- SrPtO3 (space group No. 62): ML-r²SCAN+U E_f -1.7 eV/atom
- SrCuAs (space group No. 194), carbon atom occupying an arsenic lattice site, under the most favorable growth conditions for the defect: ML-r²SCAN with HSE06 band edges (remark: further charges may be stable) E_form (EF at midgap) 2.4 eV
- tetragonal Ca2ZnN2 (001) on cubic RbH (100): ML-r²SCAN+rVV10 with HSE06 band edges valence-band edge of Ca2ZnN2 above that of RbH 2.2 eV
- KSr4Al3(BO3)6 (space group R-3): ML-DFT (r2SCAN) predicted energy gap 5.4 eV
- MgSb2Se4 (space group No. 36): ML-r²SCAN+rVV10, without spin-orbit coupling, over all directions conduction-band effective mass 0.3 m_e
- Li6Zn13O16 (space group No. 145), Li_Zn–Zn_Li double antisite, charge: 0: ML-DFT (r2SCAN) antisite pair formation energy (nearby sites) 0.3 eV
- TaNi2Ga/InAs (110): ML-DFT (r2SCAN) specific interfacial energy 0.8 J m-2
- a-Si0.48B0.36Mg0.16Ox: ML-r²SCAN+rVV10 (remark: a learned potential made the glass) mass density 2.2 g/cm³